# ML estimates (not calculations)

Formula & Space group & Case & Theory & Remark & Result \\
\hline
InGeSbO6(100) slab & P4_2nm & from the bulk band edges & ML-r2SCAN & - & ionization energy 8.4 eV \\
CuInSeS & I2_12_12_1 & - & ML-r²SCAN+rVV10 & without LO-TO splitting & highest optical phonon frequency at Γ 302 1/cm \\
ThCu4Si3(001) slab & P4/mmm & - & ML-r2SCAN & - & electron work function 2.9 eV \\
TiSi2(001) (C49 structure) with a CuZn(110) overlayer & - & - & ML-r²SCAN+rVV10 & this method failed a lab check & interfacial work of separation 2.7 J m⁻² \\
bilayer NbIrTe4 & - & - & ML-r²SCAN+rVV10 & this method failed a lab check & work of adhesion 0.36 J m⁻² \\
C7H8N2O2 & P-1 & - & ML-r²SCAN+rVV10 & - & modulus of rigidity (G) 6 GPa \\
glassy arsenic-antimony-selenium-sulfur (18 at.% As, 12 at.% Sb, 28 at.% Se and 42 at.% S) & - & - & ML-HSE06 & a learned potential made the glass & predicted gap without tail states 2.1 eV \\
Sc2ZnCu2GeTe2S5 & C2 & (001) surface & ML-r²SCAN+rVV10 & - & specific surface energy 0.5 J m⁻² \\
Y6Mg17Sc3Cu12Pd5 & Amm2 & - & ML-r2SCAN & - & bulk modulus B_0 70 GPa \\
CaNi2Al10 & Cmcm & - & ML-r2SCAN & - & ω_p 3.7 eV \\
NiTe2–single-layer PtSe2 interface & - & - & ML-r²SCAN+rVV10 with HSE06 band edges & this method failed a lab check & n-type barrier height 0.7 eV \\
RhSb4 & Ia-3d & (110) surface & ML-r²SCAN+rVV10 & - & electron work function 4.5 eV \\
Zr3Ru & Pnma & - & ML-r2SCAN & - & bulk resistivity at room temperature 163 uOhm cm \\
Mo & Pm-3n & Co at infinite dilution & ML-r2SCAN & - & solution energy referenced to the solute's elemental chemical potential 0.6 eV \\
CaAl2 on O-terminated diamond(111) & - & - & ML-r²SCAN with HSE06 band edges & this method failed a lab check & n-type barrier height 3.9 eV \\
K2BaThSe4 & P2/m & - & ML-r²SCAN+rVV10 & - & CBM effective mass 0.8 m0 \\
Zr2Cu on top of 4H-SiC(0001) & - & - & ML-r²SCAN with HSE06 band edges & this method failed a lab check & n-type barrier height 1.2 eV \\
Cs2Sb4O11 & C2/m & - & ML-r2SCAN & - & CBM effective mass 0.4 m0 \\
Sr5GeP2 & P2_12_12_1 & - & ML-HSEsol & - & high-frequency dielectric constant 10 \\
glassy La-Al-Si-O (cation ratio La:Al:Si = 60:24:16) & - & - & ML-r2SCAN & a learned potential made the glass & energy of formation -3.5 eV/atom \\
Si0.96875Sn0.03125/Si0.5Ge0.5 heterojunction, (110) orientation, at the in-plane lattice constant of Si0.5Ge0.5 & - & - & ML-HSE06 with spin–orbit coupling & this method failed a lab check & VBO (first layer relative to the second layer) -0.2 eV \\
Fm-3m La(100) on Fm-3m Rh(100), fit 2 & - & - & ML-r²SCAN+rVV10 & this method failed a lab check & interfacial work of separation 4.2 J m⁻² \\
fcc Pb(100)/tetragonal NbAs(103) interface & - & - & ML-r²SCAN+rVV10 & this method failed a lab check & interfacial work of separation 1.2 J m⁻² \\
BaCu2S2 & P-3m1 & Au incorporated on the S sublattice (Au(S)) & ML-r²SCAN with HSE06 band edges & further charges may be stable & (0/1−) charge transition level above the VBM 0.9 eV \\
Rb2H(02-23) slab & P-3m1 & - & ML-r2SCAN & - & specific surface energy 0.1 J m⁻² \\
Lu3Sc on amorphous HfO2 & - & - & ML-r2SCAN & a learned potential made the glass & unrelaxed W_sep 4.3 J m⁻² \\
GaSiAsO6 & P4_2nm & - & ML-r2SCAN & - & bulk modulus B_0 264 GPa \\
glassy indium-germanium-tellurium-selenium (15 at.% In, 29 at.% Ge, 11 at.% Te and 45 at.% Se) & - & - & ML-r²SCAN+rVV10 & a learned potential made the glass & Young's modulus 29 GPa \\
K3Ca2SbO6 & C2/m & - & ML-r2SCAN & without LO-TO splitting & highest optical phonon frequency at Γ 560 1/cm \\
monolayer PtSe2 on Td-MoTe2 & - & - & ML-r²SCAN+rVV10 & - & unrelaxed work of adhesion 0.3 J m⁻² \\
LiNbO3(11−20) (lithium niobate type) with a Sc(0001) overlayer & - & - & ML-r²SCAN+rVV10 with HSE06 band edges & - & n-type barrier height 0.6 eV \\
Pt4AuIn & C2/m & - & ML-r2SCAN & - & predicted band gap 0.0 eV \\